Y2Ti4In6Ru3 (Pnnm); ML-DFT (r2SCAN); sound velocity v_T (shear mode) 2.66 km s⁻¹
trigonal Pt₃IrSb₄ (P3̄m1, no. 164); ML-DFT (r2SCAN); sound velocity v_T (shear mode) 1.80 km s⁻¹
orthorhombic PtMo (Cmmm, no. 65); ML-DFT (r2SCAN); sound velocity v_T (shear mode) 3.00 km s⁻¹
orthorhombic Si₂Ge₃ (Fdd2, no. 43); ML-DFT (r2SCAN); sound velocity v_T (shear mode) 3.55 km s⁻¹
Ba2Pd4GeSb3 (P-4m2); ML-DFT (r2SCAN); sound velocity v_T (shear mode) 1.85 km s⁻¹
ZrNb5Mo6 (Immm); ML-DFT (r2SCAN); sound velocity v_T (shear mode) 2.58 km s⁻¹
monoclinic Fe₅YSrSbO₁₆ (Cm, no. 8); ML-r2SCAN+U; sound velocity v_T (shear mode) 3.49 km s⁻¹
CaAl2In4BRu7 (P-3m1); ML-DFT (r2SCAN); sound velocity v_T (shear mode) 2.79 km s⁻¹
orthorhombic Sr₆WO₁₂B₂ (Cmcm, no. 63); ML-r2SCAN+rVV10; sound velocity v_T (shear mode) 2.95 km s⁻¹
tetragonal Al₄Ag₈La (I4/mmm, no. 139); ML-DFT (r2SCAN); sound velocity v_T (shear mode) 2.00 km s⁻¹
hexagonal In₃Pd₂La (P6/mmm, no. 191); ML-DFT (r2SCAN); sound velocity v_T (shear mode) 2.18 km s⁻¹
rhombohedral ZrLu (R3̄m, no. 166); ML-DFT (r2SCAN); sound velocity v_T (shear mode) 2.10 km s⁻¹